Approximate values from a learned model for materials that may not exist (not first-principles results).

an ML model of a learned potential run on amorphous As22Si13Te59S6 finished: density = 4.8 g/cm³
an ML model of a learned potential run on amorphous Ge35Sb21Se36As8 finished: density = 5.0 g/cm³
an ML model of a learned potential run on amorphous Sb82Mg18 oxynitride with 40% N finished: density = 5.0 g/cm³
an ML model of a learned potential run on S19Te81 glass finished: density = 5.4 g/cm³
an ML model of a learned potential run on Si0.82Ta0.12Y0.06OxNy glass (N/(N+O) = 0.2) finished: density = 3.2 g/cm³
an ML model of a learned potential run on Si0.9Al0.05Sr0.05OxNy glass (N/(N+O) = 0.31) finished: density = 2.7 g/cm³
an ML model of a learned potential run on Ge28Si20Te52 glass finished: density = 4.7 g/cm³
an ML model of a learned potential run on amorphous Al45La28Si27 oxide finished: density = 3.9 g/cm³
an ML model of a learned potential run on As10Sb14Se76 glass finished: density = 4.6 g/cm³
an ML model of a learned potential run on SiO2-Ta2O5-TiO2 glass (19 mol% Ta2O5 and 14.3 mol% TiO2, balance SiO2) finished: density = 3.8 g/cm³
an ML model of a learned potential run on As29Ge8Se63 glass finished: density = 4.1 g/cm³
an ML model of a learned potential run on amorphous Si70Al30 oxynitride with 10% N finished: density = 2.4 g/cm³
an ML model of a learned potential run on amorphous Si84Sc16 oxynitride with 11% N finished: density = 2.5 g/cm³
an ML model of a learned potential run on SrO-Y2O3-SiO2-Lu2O3 glass (20.6 mol% SiO2, 12 mol% Y2O3 and 2.3 mol% Lu2O3, balance SrO) finished: density = 4.3 g/cm³
an ML model of a learned potential run on Sc2O3-SiO2 glass (48.5 mol% SiO2, balance Sc2O3) finished: density = 3.4 g/cm³
an ML model of a learned potential run on Al2O3/La2O3-doped SiO2 glass (11.7 mol% Al2O3 and 5.3 mol% La2O3) finished: density = 2.7 g/cm³
an ML model of a learned potential run on Si0.8Al0.11Ti0.05Mg0.04OxNy glass (N/(N+O) = 0.37) finished: density = 2.7 g/cm³
an ML model of a learned potential run on Si0.47La0.39Ta0.14OxNy glass (N/(N+O) = 0.28) finished: density = 5.2 g/cm³
an ML model of a learned potential run on Sb40Se39Si21 glass finished: density = 4.5 g/cm³
an ML model of a learned potential run on amorphous Si84Ta12Sc4 oxynitride with 34% N finished: density = 3.3 g/cm³
an ML model of a learned potential run on Si0.56Sc0.28La0.16OxNy glass (N/(N+O) = 0.27) finished: density = 3.7 g/cm³
an ML model of a learned potential run on As12Ge21S27Se40 glass finished: density = 3.4 g/cm³
an ML model of a learned potential run on Si0.77Sc0.23OxNy glass (N/(N+O) = 0.19) finished: density = 2.7 g/cm³
an ML model of a learned potential run on Al2O3-La2O3-SiO2-Sc2O3 glass (18.2 mol% La2O3, 18.2 mol% SiO2 and 6.4 mol% Sc2O3, balance Al2O3) finished: density = 3.8 g/cm³